Properties predicted by machine learning for possibly hypothetical materials (not calculations).

ML-hybrid DFT (HSE06) gives Gd_Sr in Sr3In2P4 (space group Pnnm) (remark: further charges may be stable; 4f levels left out) a transition level above valence band (+1/0) of 1.34 eV.
ML-r2SCAN with HSE06 band edges predicts that Cl_O in monoclinic BiScO3 (remark: further charges may be stable) has a transition level above valence band (+1/0) of 3.48 eV.